Rough figures, taken from calculations and perturbed at random

Calculations on the Ti_Zr-V_O complex in monoclinic ZrO2 (P21/c) with approximate HSE06 yield a pair binding energy at total charge +3 of -0.5 eV.